Rough figures, taken from calculations and perturbed at random.

For the diffusional activation energy of Cu migration by the vacancy mechanism in W (Im-3m, bcc, on W's site, paired with a vacancy of W), approximate r²SCAN yields 5.30 eV.
Evaluating the E_b(sol–vac) (attraction positive) for Ru-vacancy-assisted migration of Ru-site Ni in hcp elemental ruthenium with approximate r²SCAN gives about 0.15 eV.
Method: approximate PBE0; property: ε(2+/+) − E_v; structure: Ca on Al's site next to Ca on Al's site in α-Al2O3 (R-3c) (remark: the host may rearrange around Ca_Al–Ca_Al(+2); the host may rearrange around Ca_Al–Ca_Al(+1)); value: 1.57 eV.
Property: migration barrier for 3D diffusion; system: La hopping between interstitial positions in zinc-blende ZnSe (q = +3); approximate r²SCAN value: about 0.71 eV.
If you need the binding energy E_b (neutral pair from neutral constituents, positive = bound) for the Ge_Al–Si_Al center in α-aluminum(III) oxide (R-3c), approximate HSE gives 3.3 eV.
Note that the approximate HSE ε(+/0) − E_v for Sr on La's site next to Sr on La's site in rhombohedral LaAlO3 (R-3c) (remark: the host may rearrange around Sr_La–Sr_La(+1)) is about -0.19 eV.
Note on Cu in Ru at 700 K: free energy of grain boundary segregation with approximate r²SCAN is -0.6 eV.
